Machine-learning estimates, not calculations

The +2 state of O-site Te with an adjacent O vacancy in monoclinic HfO2 was studied in estimated r2SCAN, where its energy barrier for diffusion (excluding formation) equals 3 eV.